Predictions of a model fitted to DFT for possibly hypothetical materials (not simulated directly)

ML-r2SCAN gives BaCu2F8 in No. 1 (remark: without LO-TO splitting) a highest phonon wavenumber at q = 0 (without LO–TO splitting) of 666 cm-1.
ML-r2SCAN predicts that Y3Cr2Ga5SiMo2S2 in No. 6 has an estimated E_gap of 0.00 eV.
ML-r2SCAN, quasi-harmonic to first order predicts that Fe4Ru3 in No. 166 has a r²SCAN orientation-averaged coefficient of linear thermal expansion at 300 K of 8.9 ppm/K.
ML-HSE06 + spin-orbit coupling gives the AlxGa1−xP (x = 0.5625)–InxGa1−xAs (x = 0.5625) heterointerface on GaAs(001) (remark: this method failed a lab check) a ΔE_v (first layer relative to the second layer) of -0.82 eV.
ML-r2SCAN gives CoAg3HgMo in No. 6 a shear elastic modulus of 33.0 GPa.
ML-r2SCAN+rVV10 with HSE06 band edges gives the cubic CaSe(100)/cubic NbRuSb(110) heterointerface a ΔE_v (film relative to the substrate) of -1.62 eV.
ML-r2SCAN predicts that Mo3La on an a-HfO2 substrate (remark: a learned potential made the glass; this method failed a lab check) has an EWF of 3.35 eV.
ML-r2SCAN+rVV10 with HSE06 band edges gives a N_i center in Cs2CoTiS4 in No. 70 (under the most favorable growth conditions for the defect) (remark: further charges may be stable) a ΔH_f (E_F = E_VBM + E_g/2) of 2.70 eV.
ML-r2SCAN+rVV10 predicts that S and Se on each other's sites in Ba2W2Se7S3 in P1 (charge: 0) has an energy cost of swapping two nearby atoms of 0.04 eV.
ML-r2SCAN predicts that Sr5Ag2O8 in I4/mmm has an incompressibility of 96 GPa.
ML-r2SCAN predicts that a single tin impurity atom in Ni in No. 225 has an impurity solution energy relative to its pure element of 0.05 eV.
ML-r2SCAN predicts that AgMo2SbO8 in No. 82 has a formation enthalpy of -1.69 eV/atom.